Read every value below as a machine-learned estimate of what the stated method would give, not as a calculation or measurement. Some random noise has been added.

Based on ML-predicted r²SCAN, the relaxed work of separation (impurity left on the energetically preferred surface) for an overlayer of K(110) on TiAl-terminated Ti3AlC(001) with Mg at 1.71 monolayer coverage at the buried interface (remark: not checked against measurements) is estimated at about 0.70 J m⁻².
Turning to one Bi atom in place of a host Si atom located at the SiGe(110)/NbGe2 (CrSi2 type) boundary (remark: an idealized interface), the ML-predicted r²SCAN interfacial dopant segregation energy amounts to -1.2 eV.
For the binding energy E_b (> 0 is attractive) for neutral defects for the complex formed by a substitutional Ba dopant and a substitutional Mo dopant in silicon, the ML-predicted HSE06 value is 2.5 eV.
The table lists the ML-predicted HSE06 association energy for neutral defects (isolated defects minus complex) for Sb on N's site next to interstitial Zn in beta-Si3N4 (P63/m) as 0.27 eV.
Checked the ML-predicted HSE06 E_bind (neutral pair from neutral constituents, positive means attraction) for a Bi_In-Bi_In pair in zinc-blende indium phosphide (#216) and got 0.4 eV.
Checked the ML-predicted r2SCAN+rVV10 relaxed work of separation (impurity left on the energetically preferred surface) for an overlayer of CuZn(110) on rock salt-type TaN(001) with Al impurities at 1.0e15 cm⁻² at the buried interface (remark: this method has passed no lab check, and failed one on pairs that react) and got 2.5 J m⁻².
Entry for P at the Cd position adjacent to an interstitial O atom in cubic CdTe: ML-predicted HSE06 E_bind (positive = bound) for neutral defects = 2.7 eV.
ML-predicted HSE06 predicts the capture energy (drop in energy on adding one neutral interstitial to the neutral cluster) for a complex of one vacancy and two Mg on adjoining lattice sites in silicon-I after capturing an extra Zr atom between lattice sites to be 1.85 eV.
Estimated segregation energy (negative when the best interface site is more stable than a site inside the semiconductor) for the Al interstitial at the interface that Si(111) forms with Nb3Ga (remark: an idealized interface) (ML-predicted r²SCAN): about -3.2 eV.
Next is a layer of Tl(0001) on a substrate of Ti-terminated Ti2AlN(0001) with 12.1 atoms/nm² of Mg sandwiched between them (remark: not checked against measurements), where ML-predicted r²SCAN puts the relaxed interfacial work of separation at about 1.11 J m⁻².
Within ML-predicted HSE06, the binding energy (positive if they attract) (between neutral defects) for the complex formed by a substitutional Co impurity and W in an interstitial position in α-Ge comes to about 2.47 eV.
For a system consisting of a layer of Cu(001) on a substrate of Ta3N5(110) with 8.0 atoms of Cl per square nanometre sandwiched between them (remark: this method failed its lab check), the ML-predicted r2SCAN+rVV10 interfacial work of separation is 0.5 J m⁻².
The ML-predicted r²SCAN result for the work of separation (relaxed separated slabs minus the joined interface, per unit area, with the impurity on its preferred side) of LaScO3(100) coated with Sr(001), with a sheet density of 2.9e14 F atoms per cm² at the boundary (remark: not checked against measurements) is 0.97 J m⁻².
ML-predicted r²SCAN predicts the interface segregation energy (referenced to the dopant inside the semiconductor, negative if the best interface site attracts it) for a substitutional Ga atom at the buried interface of Zr2Si-covered Ge(100) (remark: an idealized interface) to be about -0.9 eV.
The entry for the TiN(001)/TaN-terminated Ta2N(-12-11) boundary decorated with 4.9e14 B atoms per square centimetre (remark: not checked against measurements) records the ML-predicted r²SCAN work of separation (relaxed separated slabs minus the joined interface, per unit area, with the impurity on its preferred side) as 2.00 J m⁻².
